Output of a DFT surrogate for real and hypothetical materials

Within ML-r²SCAN, La₂GeO₄(CO₃) in #2 is found to have an electronic permittivity by r2SCAN of 3.6. F at the Te position (F_Te) in ordered Sn₀.₁₂₅Ge₀.₈₇₅Te in #160 was studied in an ML model of the study of a defect (r2SCAN+rVV10, against HSE06's band edges) (remark: further charges may be stable), where its defect's formation energy in mid-gap, under the growth that favours it equals 1.6 eV. Within ML-r2SCAN+rVV10, CuCrTe₄ in #10 is found to have an estimated band gap of 0.0 eV. CaIrAl2 in Pnma was studied in ML-r²SCAN, where its estimated band gap equals 0.0 eV. the (1 1 0) Nb₂V₃Cu₈Si₄ surface in #6 was studied in ML-r²SCAN, where its work function equals 4.5 eV. Within ML-r²SCAN, the (2 2 1) TeZn₃ surface in #221 is found to have a surface energy of 0.2 J/m². Within ML-r2SCAN+rVV10, Ti₂N(111) with a Ni(001) overlayer (remark: this method failed a lab check) is found to have a work of separation of 3.9 J/m². Within ML-r2SCAN+rVV10, ordered CaLa₂Sn₀.₅Ge₀.₅O₆ in #115 is found to have a hole mass of 3.0 m_e.